Neural-network predictions for real and hypothetical materials

Within ML-r²SCAN, a Rh₂Ge contact on AlAs(001) is found to have an interfacial energy of 0.68 J/m². Within ML-r2SCAN+rVV10, a La(0001) [P6₃/mmc]/NaYS₂(101̄4) [R3̄m] stack (remark: this method failed a lab check) is found to have an interfacial work of separation of 1.01 J/m². a-Si–Te–S (14 at.% Si, 50 at.% Te and 36 at.% S) was studied in ML-r²SCAN (remark: a learned potential made the glass), where its total dielectric constant (electronic + ionic) equals 17.4. a-W₀.₃₇Ta₀.₂₉Si₀.₂B₀.₁₄Ox was studied in ML-r2SCAN with HSE06's shift (remark: a learned potential made the glass; this method failed a lab check), where its estimated optical band gap (Tauc) equals 4.27 eV. Within ML-r2SCAN+rVV10 with HSE06 band edges, a Sr₃V₂O₈(0001) [R3̄m]/MoTe₂(0001) [P6₃/mmc] junction is found to have a ΔEv (Sr₃V₂O₈ relative to MoTe₂) of -0.73 eV. a-Si-La-Al-O-N (cation ratio Si:La:Al = 75:20:5, N/(N+O) = 0.19) was studied in ML-r2SCAN+rVV10 (remark: a learned potential made the glass), where its density equals 3.47 g/cm^3. Within ML-r²SCAN, Rb₃Ta₃Si₂B₂O₁₆ (P31m, No. 157) is found to have a modulus of rigidity of 68 GPa. Within ML-r²SCAN, a (301)-oriented Pd₃Bi₂Se₂ surface (I2₁3, No. 199) is found to have a γ_surf of 0.61 J/m². Within ML-r2SCAN+rVV10 with HSE06 band edges, a Ba₂ZnAs₂(010) [Ibam]/CaF₂(110) [Fm3̄m] junction is found to have a ΔEv (Ba₂ZnAs₂ relative to CaF₂) of 6.41 eV. Within ML-HSE06, a (101)-oriented Sr₅O₄Te surface (I4̄, No. 82) (from the bulk band edges) is found to have an ionisation energy of 3.90 eV. Within ML-HSE06, Sc₆(CN₂)₃N₄ (R3̄m, No. 166) is found to have an estimated energy gap of 2.76 eV. SrMg9Pd2 (I41/amd) was studied in ML-r²SCAN, where its modulus of rigidity equals 21.0 GPa. a TaPd₃ contact on Ga₂AsSb(110) was studied in ML-r²SCAN, where its interfacial energy equals 0.31 J/m². Within ML-r²SCAN, Sr9Al (Cmmm) is found to have a modulus of rigidity of 7.6 GPa. Within ML-HSE06, a-Al₀.₄₃Si₀.₄₁Sc₀.₁₆Ox (remark: a learned potential made the glass) is found to have an estimated Eg including tail states of 5.58 eV. a-Y₀.₂₇Ta₀.₂₅Ti₀.₂₅Nb₀.₂₃Ox was studied in ML-r²SCAN (remark: a learned potential made the glass), where its total dielectric constant (electronic + ionic) equals 22.4. Within ML-r²SCAN, Zr9Co (P4/m) is found to have a ΔHf of 0.02 eV per atom. a-Ti₀.₅₄Zr₀.₃₄Bi₀.₁₂Ox was studied in ML-r2SCAN+rVV10 (remark: a learned potential made the glass), where its Young's modulus E equals 118 GPa. Within ML-r²SCAN, Ca2Pd2Te (R-3m) is found to have a ΔHf of -0.98 eV per atom. a (013)-oriented La₂Mn₂Fe₃Co₂Ni₁₅ surface (Fmmm, No. 69) was studied in ML-r²SCAN, where its γ_surf equals 1.96 J/m². a (001)-oriented CaHo₂S₄ surface (Pnma, No. 62) was studied in an ML model of the study of adsorption in HSE06 (starting from r2SCAN's structures), where its HSE06 ΔE_ads(F) equals 0.24 eV. a (101)-oriented La₄ZrP₅ surface (I4, No. 79) was studied in ML-r2SCAN+rVV10, where its work function φ equals 3.17 eV. Within ML-r²SCAN, YTbSe3 (P21/m) is found to have a compression modulus of 56 GPa. Within an ML model of a dielectric-dependent hybrid+SOC, Na₀.₅K₀.₅SbO₃/NaSb₀.₇₅Ta₀.₂₅O₃, pseudomorphic on Ba₀.₅Pb₀.₅TiO₃(001) (remark: this method failed a lab check) is found to have a ΔEv (K₀.₅Na₀.₅SbO₃ relative to NaTa₀.₂₅Sb₀.₇₅O₃) of 0.05 eV.